# Predictions of a model fitted to DFT for known or invented materials (not simulated directly)

We ran an ML model of a dielectric-dependent hybrid+SOC on the β-In0.5Ga1.5O3/β-Al1.5In0.25Ga0.25O3 heterojunction, (−201) orientation, at the in-plane lattice constant of β-Ga2O3 (remark: this method failed a lab check) and found that its valence band offset ΔE_v (positive if lower in the second layer) is 0.54 eV.

We ran ML-DFT (r2SCAN) on Pd3AgB in C2/m and found that its bare plasma frequency ω_pl is 4.89 eV.

When BaBi2O5(110) surface in Pbca is calculated with ML-DFT (r2SCAN), the VBM depth below vacuum is 4.68 eV.

When a pair of Mn_Pd and Pd_Mn antisite defects in PdMnAs in P-62m (charge: 0) is calculated with ML-DFT (r2SCAN), the site-exchange energy for two neighboring atoms is 0.46 eV.

We ran ML-DFT (r2SCAN) on Re3Cd5O15Br in P6_3cm (remark: without LO-TO splitting) and found that its top zone-centre optical mode is 993 cm^-1.

When Ag3ZnF7 in Cm is calculated with ML-DFT (r2SCAN), the ΔH_f is -1.57 eV per atom.

When WCrGa in P4mm is calculated with ML-DFT (r2SCAN), the bare plasma frequency ω_pl is 2.80 eV.

When Pt9O2As in P4/mmm is calculated with ML-DFT (r2SCAN), the estimated E_g is 0.00 eV.

We ran ML-DFT (r2SCAN) on Al13Rh4(20-1) surface in C2/m and found that its E_vac − E_F is 4.25 eV.

We ran ML-r2SCAN with HSE06's shift on a-GeSbTe2 (remark: a learned potential made the glass; this method failed a lab check) and found that its estimated Tauc gap is 0.50 eV.

When SnCa4S5(110) surface in I4/mmm is calculated with ML-r2SCAN+rVV10, the VBM depth below vacuum is 3.97 eV.

We ran ML-r2SCAN+rVV10 on PrOF in P4/nmm (remark: without LO-TO splitting) and found that its top zone-centre optical mode is 497 cm^-1.